Values estimated by a neural network for materials that may not exist (not calculations)

- Al0.5Ga0.5As/Al0.125Ga0.875As0.5625Sb0.4375 on InAs0.25P0.75(001): ML-HSE06 + SOC (remark: this method failed a lab check) E_c(Al0.125Ga0.875As0.5625Sb0.4375) - E_c(Al0.5Ga0.5As) -0.16 eV